According to ML-r2SCAN+rVV10, La₂GeI₂(0001) on Al₅B₃(101) (I4/mcm) (remark: this method failed a lab check) has a work of separation of 0.34 J/m2. According to an ML model of the study of adsorption in HSE06 (starting from r2SCAN's structures), the orthorhombic MgPtTe₂ (010) surface (space group No. 71) has a HSE06 adsorption energy of O of 1.27 eV. At the ML-DFT-r2SCAN level, the (001) surface of SrBaYSbO6 (space group P-1) shows a surface formation energy of 1.22 J/m2. At the ML-r2SCAN+rVV10 level, the orthorhombic FrHgNdPoTe₂ (041) surface (space group No. 63) (remark: 4f levels left out) shows an E_vac − E_VBM of 4.48 eV.